Machine-learning estimates, not calculations

Compound; Method; Remark; Work of separation [J/m2]
P4/nmm ZrSiSe(001) on Pm-3m CsBr(110); ML-estimated r2SCAN+rVV10; this method failed a lab check: work of separation; 0.27
HoMg(110) (Pm3̄m) grown on FeRh(110) (Pm3̄m); ML-estimated r2SCAN+rVV10; -; 3.09
TmTl(110) (Pm3̄m) grown on LiTa₃O₈(110) (C2/c); ML-estimated r2SCAN+rVV10; this method failed a lab check: work of separation; 1.85
CuInS₂(101) (I4̄2d) grown on RbLaO₂(0001) (R3̄m); ML-estimated r2SCAN+rVV10; -; 0.34
MoSi₂(110) (I4/mmm) grown on WB₂(0001) (P6₃/mmc); ML-estimated r2SCAN+rVV10; -; 5.03
Fd-3m NdMg2(100) on Pnma YCuS2(100); ML-estimated r2SCAN+rVV10; this method failed a lab check: work of separation; 1.52
Ta₂Ni(101) (I4/mcm) grown on Ti(101̄0) (P6₃/mmc); ML-estimated r2SCAN+rVV10; -; 4.73
Ti₃AlN(110) (Pm3̄m) grown on Ba₃As₁₄(010) (P2₁/c); ML-estimated r2SCAN+rVV10; this method failed a lab check: work of separation; 3.16
Pnma TiSi(110) on P63/mmc La(0001); ML-estimated r2SCAN+rVV10; -; 2.44
P6222 TaGe2(0001) on P42/mbc SeO2(100); ML-estimated r2SCAN+rVV10; this method failed a lab check: work of separation; 1.37
CuAu(101) in contact with CaO(001); ML-estimated r2SCAN+rVV10; this method failed a lab check: a work of adhesion's change between two substrates; 0.88
AlTaO₄(010) (Pbcn) grown on SrCaGe(100) (Pnma); ML-estimated r2SCAN+rVV10; -; 1.33